Neither calculated nor measured, every value below is a machine-learned model's estimate of what the named method would find. Some random noise has been added.

With ML-estimated DFT (r2SCAN), the segregation energy (final minus initial energy as the dopant leaves the semiconductor interior for the best interface site) for As at a site normally held by Si located at the Si (111)/YS (relaxed from COD 1539528) boundary (remark: an idealized interface) is -0.9 eV.
With exchange and correlation described by ML-estimated DFT (r2SCAN), the dopant segregation energy (best interface site relative to the semiconductor interior, negative if the interface is preferred) for the Cr_i defect at the SiGe (110) face beneath a layer of GdSi (FeB type) (remark: an idealized interface) is -3.2 eV.
Note on Ga on a host lattice site where a-Lu₀.₈Ti₀.₂O₁.₆ meets Si (100) (remark: an idealized interface; a learned potential made the glass): best-site segregation energy (interface minus semiconductor interior) with ML-estimated DFT (r2SCAN) is 0.5 eV.
Evaluating the segregation energy per dopant atom for an extra Cr atom between lattice sites at the boundary between Si (111) and a film of Ga (α-gallium) (remark: an idealized interface) with ML-estimated DFT (r2SCAN) gives -1.8 eV.
The table lists the ML-estimated DFT (r2SCAN) interfacial segregation energy for the Ga_Si substitutional defect in the interfacial region of ZrRh₃/Si (100) (remark: an idealized interface) as -0.8 eV.
The predicted dopant segregation energy for a single Hf interstitial in the interfacial region of Y₃Ge₅ (AlB2 type with ordered vacancies)/Si (111) (remark: an idealized interface), using ML-estimated DFT (r2SCAN), is -0.6 eV.
Method: ML-estimated DFT (r2SCAN); property: interfacial segregation energy (energy at the preferred interface site, taking the semiconductor interior as zero); structure: F at an interstitial site in the interfacial region of V₃Ge/SiGe (110) (remark: an idealized interface); value: -0.71 eV.
Q: What is the ML-estimated DFT (r2SCAN) segregation energy (energy change on moving the dopant from inside the semiconductor to its most stable interface site) for Na at an interstitial site placed at the Zr₅Si₃-on-Ge (110) interface (remark: an idealized interface)? A: -2.06 eV.
According to ML-estimated DFT (r2SCAN), the best-site segregation energy (interface minus semiconductor interior) for a single Sc interstitial sitting between the Ca₅Ge₃ (relaxed from COD 1525750) film and the SiGe (100) surface (remark: an idealized interface) equals -1.5 eV.
The ML-estimated DFT (r2SCAN) functional places the interface segregation energy (referenced to the dopant inside the semiconductor, negative if the best interface site attracts it) for the K/Si (111) heterointerface hosting the Te_Si substitutional defect (remark: an idealized interface) at -2.9 eV.
With the ML-estimated DFT (r2SCAN) functional, the interfacial segregation energy for an extra F atom between lattice sites at an interface site in the Li/Si (111) stack (remark: an idealized interface) works out to -4.15 eV.
The ML-estimated DFT (r2SCAN) result for the segregation energy (minimum dopant energy over interface sites minus its energy within the semiconductor) of a substitutional Bi atom in the interfacial region of Zn/Si (111) (remark: an idealized interface) is about -1.6 eV.
Our ML-estimated DFT (r2SCAN) estimate of the dopant segregation energy (positive if the dopant prefers the semiconductor interior to every interface site) for S on a host lattice site at the interface of SiGe (100) with an overlayer of VPt₃ (relaxed from COD 2311011) (remark: an idealized interface) is -1.8 eV.
The short answer is that the ML-estimated DFT (r2SCAN) segregation energy (final minus initial energy as the dopant leaves the semiconductor interior for the best interface site) for the Sc_i defect at an interface site in the Sr (fcc)/Ge (100) stack (remark: an idealized interface) is -2.78 eV.
Property: bulk-to-interface transfer energy (dopant energy at the best interface site minus that in the semiconductor); system: Se substituting for Si at the TaB/SiGe (110) interface (remark: an idealized interface); ML-estimated DFT (r2SCAN) value: -2.3 eV.
